# Machine-learning estimates (not calculations)

Compound	Space group	System	Theory	Remark	Result
InBr4	C2/m	-	ML-r²SCAN+rVV10	-	electron effective mass 1.83 m_e
R-3m Bi(0001) on Pm-3m RbAu(100)	-	-	ML-r²SCAN+rVV10 with HSE06 band edges	this method failed a lab check	n-type Schottky barrier 0.01 eV
Tl$_2$MgSe$_2$(01$\bar{1}$8) surface	R$\bar{3}$m, rhombohedral	-	ML-r²SCAN+rVV10	-	ionization potential 4.25 eV
Dy2Fe53Ni12AsP7	P1	-	ML-DFT-r2SCAN	-	E$_{form}$ -0.16 eV/atom
YNbV$_2$(1 0 3) surface	Pnma, orthorhombic	-	ML-DFT-r2SCAN	-	work function 3.42 eV
β-Al0.75Ga1.25O3/β-Al0.75In0.25GaO3 on β-Al0.25In0.25Ga1.5O3(001)	-	-	an ML model of a dielectric-dependent hybrid + spin-orbit coupling	this method failed a lab check	VBM of β-Al$_{0.75}$Ga$_{1.25}$O$_3$ relative to β-Al$_{0.75}$In$_{0.25}$GaO$_3$ 0.01 eV
Sr$_5$Rh	Pnma, orthorhombic	neutral Va$_{\mathrm{Sr}}$ defect, Sr-rich regime	ML-DFT-r2SCAN	-	formation energy 1.13 eV
Ti$_8$O$_2$As$_3$(2 2 1) surface	C2/m, monoclinic	-	ML-DFT-r2SCAN	-	work function 3.75 eV
Y$_2$RhGe$_6$	Cmce, orthorhombic	-	ML-DFT-r2SCAN	-	intrinsic resistivity at 300 K 42.9 uOhm cm
Al$_2$OsAu$_6$	P$\bar{3}$1m, trigonal	-	ML-r²SCAN+U	-	bulk modulus B 158 GPa
Al0.6875Ga0.3125P/In0.25Al0.6875Ga0.0625As0.875P0.125 on In0.0625Al0.9375P(110)	-	-	ML-HSE06 + spin-orbit coupling	this method failed a lab check	CBM of In$_{0.25}$Al$_{0.6875}$Ga$_{0.0625}$As$_{0.875}$P$_{0.125}$ relative to Al$_{0.6875}$Ga$_{0.3125}$P -0.17 eV
Sn	I4$_1$/amd, tetragonal	S in dilute solid solution	ML-DFT-r2SCAN	-	heat of solution with respect to the pure elemental solute 0.02 eV